ML-r2SCAN and r2SCAN+rVV10 predicts that Cs2Rb4Be3B2P6 in P-4, No. 81 has a highest polar longitudinal frequency of 1092 cm-1.